{"formula": "SiGe(110) covered by ReB2", "xc": "ML-DFT-r2SCAN", "interface energy [J/m²]": 2.40}
{"formula": "Fe3HfS8", "sg": "P2/m", "case": "temperature: 300", "xc": "ML-r2SCAN+rVV10", "mean lattice thermal conductivity with one isotope of each element at 300 K by the Boltzmann equation in r2SCAN [W/(m K)]": 16.5}
{"formula": "monoclinic RhTiSb(10-1) surface", "sg": "#4", "case": "from the bulk band edges", "xc": "ML-DFT-HSE06", "ionization energy [eV]": 4.57}
{"formula": "CuO2NH2I (2L)", "xc": "ML-r2SCAN+rVV10", "remark": "this method failed a lab check", "work of separation [J/m²]": 0.347}
{"formula": "orthorhombic OsY4Te(101) surface", "sg": "#62", "xc": "ML-r2SCAN+rVV10", "surface energy [J/m2]": 0.96}
{"formula": "c-BN(001) covered by VNi2", "xc": "ML-r2SCAN with HSE06 band edges", "remark": "this method failed a lab check", "electron barrier [eV]": 3.33}
{"formula": "orthorhombic In2MgSr3", "sg": "#65", "xc": "ML-DFT-r2SCAN", "remark": "without LO-TO splitting", "highest zone-center phonon frequency [cm-1]": 163}
{"formula": "Ba0.5Pb0.5Hf0.75Ti0.25O3–Ca0.5Pb0.5Hf0.5Ge0.5O3 heterointerface, (001) orientation, at the in-plane lattice constant of Ba0.5Sr0.5ZrO3", "xc": "an ML model of a dielectric-dependent hybrid with spin–orbit coupling", "remark": "this method failed a lab check", "electron barrier from the first layer into the second [eV]": 0.98}